Estimates, from a fitted model

Moreover, BaCo(CO3)2 has an ML-estimated coefficient of thermal conductivity of 1.4 W/(m K).